Machine-learning estimates for materials that may not exist.

We ran ML-HSE06 + SOC on Ga0.375Al0.625Sb/Ga0.5Al0.5P, pseudomorphic on InP(110) (remark: this method failed a lab check) and found that its conduction-band edge of Al0.5Ga0.5P above that of Al0.625Ga0.375Sb is -0.32 eV.

When triclinic Na2ZnCr4O14·2H2O (space group P-1, triclinic) is calculated with ML-HSE, the ε_inf is 3.05.

When triclinic Ti5Ta4Nb2 (space group P-1, triclinic) is calculated with ML-r²SCAN, the ρ(300 K) is 93 uOhm cm.

We ran ML-r²SCAN+rVV10 on silicon aluminum oxynitride glass (Al/(Si+Al) = 0.42, N/(N+O) = 0.4) (remark: a learned potential made the glass) and found that its Young's modulus E is 164 GPa.

When orthorhombic Sr2FeSbSe5 (space group Pnma, orthorhombic) is calculated with ML-HSE, the estimated band gap E_g is 1.74 eV.

When monoclinic GeSbBr8 (space group C2, monoclinic) is calculated with ML-r²SCAN+rVV10, the m_h* is 5.7 mₑ.

We ran ML-HSE06 + SOC on GaAs/Al0.6875Ga0.3125As0.8125Sb0.1875, pseudomorphic on InP(001) (remark: this method failed a lab check) and found that its valence-band edge of GaAs above that of Al0.6875Ga0.3125As0.8125Sb0.1875 is 0.25 eV.

We ran ML-r²SCAN on the (20-21) facet of hexagonal Zn3Sc2N4 (space group P6_3/mmc, hexagonal) and found that its E_surf is 1.48 J/m^2.

When F-43m BAs(111)B on P-6c2 BaTiSi3O9(0001) is calculated with ML-r²SCAN+rVV10 (remark: this method failed a lab check), the work of separation is 2.13 J/m^2.

We ran ML-r²SCAN on monoclinic Ba3Tl6CdIn3F23 (space group Pm, monoclinic) and found that its estimated band gap E_g is 4.09 eV.

We ran ML-GGA-PBEsol on trigonal CaTi3N4 (space group P-3m1, trigonal) and found that its modulus of rigidity is 170 GPa.

We ran ML-r²SCAN on a dilute Co solute in hexagonal Ru (ruthenium) (space group P6_3/mmc, hexagonal) and found that its solution energy relative to the elemental solute is 0.57 eV.

We ran ML-r²SCAN+rVV10 on amorphous Si46Ta40Zr14 oxide (remark: a learned potential made the glass) and found that its Young's modulus E is 75 GPa.

We ran ML-r²SCAN on the AlP(001)–ErSi interface and found that its specific interfacial energy is 0.04 J/m^2.

We ran ML-r²SCAN+rVV10 on amorphous La50Al37W13 oxide (remark: a learned potential made the glass) and found that its Young's modulus E is 83 GPa.

We ran ML-r²SCAN+rVV10 on a learned potential's paths on V_Al migration in monoclinic KAl2GeAs (space group P2_1/c, monoclinic) (ion charge: 3, path: the easiest) and found that its migration barrier is 0.94 eV.

We ran ML-r²SCAN on rhombohedral Ba4Zn2TePb4S12O3 (space group R-3, rhombohedral) and found that its ε_s is 25.3.

We ran ML-r²SCAN on the (20-21) facet of hexagonal CaCo2Ga3 (space group P6/mmm, hexagonal) and found that its E_ads(N) from r2SCAN is -0.56 eV.

We ran ML-r²SCAN+rVV10 on orthorhombic CaLaAgS2Se (space group Cmcm, orthorhombic) and found that its m_e* is 1.00 mₑ.

When I41/amd Sn(100) on P63/mmc Ru(0001) is calculated with ML-r²SCAN+rVV10 (remark: this method failed a lab check), the work of separation is 3.06 J/m^2.

When Er2W3O12 (space group Ia-3d) is calculated with ML-r²SCAN0, the ε_inf is 2.64.

When ZnMg11Ag (space group Cmmm) is calculated with ML-r²SCAN, the bare plasma frequency ω_pl is 6.24 eV.

We ran ML-r²SCAN+rVV10 on P0.61Nb0.26Al0.13O2.37 glass (remark: a learned potential made the glass) and found that its formation energy E_f is -2.58 eV per atom.

We ran ML-r²SCAN+rVV10 with HSE06 band edges on PbFCl-type NdOCl(001) grown on tetragonal PbTiO3(100) (remark: 4f levels left out) and found that its valence-band edge of NdOCl above that of PbTiO3 is -2.51 eV.